Estimates, from a fitted model

# ML-estimated band-gap energy [eV]; ML-estimated linear thermal expansion coefficient [10⁻⁶ K⁻¹]
RbFeB₀.₀₆C₂.₉₄N₃, 3.32, 17.6
Li₀.₈₅Ag₀.₁₅GaSe₂, 2.58, 11.0
Fe₂S₁.₃Te₀.₇Se, 0.65, 17.6
RbAu₀.₄I₀.₆Br₄ (P2₁/c), 1.75, 40.0
Cs0.62Rb0.38GeI3, 1.62, 29.4
TlTiCsAs₂Se₆, 1.05, 20.1
ZnNa₂S₂ (Ibam), 3.60, 23.8
Sn₀.₄₁SeGe₀.₅₉, 0.96, 14.0